Estimates, from a fitted model

Columns: ML-estimated heat of formation [eV/atom]; ML-estimated Debye temperature [K]; ML-estimated bulk modulus B [GPa]; ML-estimated room-temperature thermal conductivity [W/(m K)]
Ga2Li7 (#65) = -0.19, 327, 24.0, 29.7
Ba3N2 = -0.67, 164, 36.7, 1.12
Fe2S3 = -0.54, 376, 62, 5.1
Al3Sr = -0.26, 357, 52, 21.1
Cd3In2Se6 = -0.66, 172, 36.2, 1.91
Rh4Si5 = -0.68, 459, 191, 19.4
CInN2Zn = -0.02, 326, 91, 5.3
F2Zr = -3.3, 382, 85, 7.0
Ce3ClGe2O8 (#15) = -3.0, 387, 112, 2.39
BiSe0.77S0.23I (#62) = -0.36, 129, 23.5, 0.59
Cu2Sr3 = -0.07, 170, 21.3, 12.3
FeI3 (#148) = -0.29, 121, 13.4, 1.10
GaSi2 = 0.00, 420, 78, 30.4
Br4KLa = -2.2, 156, 19.8, 0.82
H2Sn = 0.20, 191, 10.7, 7.4
HI7Pb3 = -0.50, 98.9, 14.1, 0.366
DyBiO3 = -2.5, 285, 86, 1.49
Hf0.94Sn0.06O2 (#61) = -3.8, 478, 213, 6.5
C2Ta = -0.33, 651, 321, 51
Cd2Cu = -0.01, 239, 71, 110
Pt0.97Te0.2S1.8 = -0.34, 244, 51, 12.4
Hg2Te5Zn3 = -0.40, 177, 45.8, 1.14
EuTa2 = 0.05, 169, 86, 10.8
Fe23La6 = 0.01, 271, 89, 9.9
Br3EuRb = -2.3, 141, 18.0, 0.83
Ge3Sb4Te6Se2S4 = -0.23, 182, 33.8, 0.54
BF6Fe = -2.8, 344, 15.6, 3.86
ReF4 = -2.1, 245, 29.3, 2.73
Cl2INaO2 = -0.9, 188, 17.2, 0.72
Te2In3F21 = -2.3, 251, 23.2, 1.64
FI (#14) = -0.9, 138, 11.5, 1.23
LiP3 = -0.35, 382, 31.6, 8.9